formula, space group, case, method, remark, result
Rh2CuZn, "Fm-3m, no. 225", (331) facet, ML-GGA-PBEsol, -, surface energy σ 2.22 J m⁻²
glassy Te0.59As0.24Se0.17, -, -, ML-r2SCAN+rVV10, a learned potential made the glass, Young modulus 18.0 GPa
PtSiSb, "Pbca, no. 61", H interstitial, ML-HSE, further charges may be stable, transition level ε(0/+1) measured from the VBM 0.29 eV
In2Ga4S9, "P-4n2, no. 118", "(001) facet, from the bulk band edges", ML-HSE, -, VBM depth below vacuum 6.50 eV